ML estimates (not simulated directly).

| Formula | Space group | Theory | Result |
|---|---|---|---|
| Mg(H2SbO2)2 | Pmma | ML-r2SCAN+rVV10 | upper limit of the phonon spectrum 3185 cm^-1 |
| Rb6Ca3Mg2Cd4F24 | P-3m1 | ML-r2SCAN | E_coh per atom 4.28 eV per atom |
| Ba16Ti6IrTaO32 | P-1 | ML-r2SCANh | D_calc 6.39 g/cc |
| AgCd2 | Fm-3m | ML-r2SCAN | ε2^inter(2 eV) 16.3 |
| Rb2Sc4Se7 | P-31m | ML-r2SCAN | electron effective mass in the ab plane 0.75 m_0 |
| PrTh3Zn4In2SnBi | Pmmn | ML-r2SCAN | universal anisotropy index A^U 0.275 |
| ordered Hf0.5Zr0.5CoPdPt | Pmma | ML-r2SCAN | smallest intraband plasma frequency 2.63 eV |
| interface of Al0.25Ga0.75As with In0.125Al0.75Ga0.125As, coherently strained to (001)-oriented AlAs | - | ML-HSE06 + spin-orbit coupling | predicted band gap of In0.125Al0.75Ga0.125As 1.90 eV |
| HfAs | P63/mmc | ML-r2SCAN+rVV10 | D_calc 10.8 g/cc |
| Sn7Sb9 | F-43m | ML-r2SCAN+rVV10 | E_coh per atom 3.03 eV per atom |
| Li7Ca3Zn2Rh3F26 | P-1 | ML-r2SCAN + spin-orbit coupling | CB spin-splitting coefficient α 0.0000 eV Å |
| ScAl2CSN | R-3m | ML-r2SCAN | E_bind of the hole polaron 68 meV |